* tetragonal Ta3In2Sr2O10 (001) surface (space group I4/mmm, no. 139): ML-r2SCAN+rVV10 work function 3.3 eV
* monoclinic TaNiLaCaO6 (space group Pc, no. 7): ML-DFT (r2SCAN) electronic permittivity 4.7
* monolayer MoTe2 on Td-WTe2: ML-r2SCAN+rVV10 unrelaxed work of separation 0.3 J/m²
* ZnO (0001) with a ZrAl3 overlayer: ML-DFT (r2SCAN) interface energy -3.6 J/m²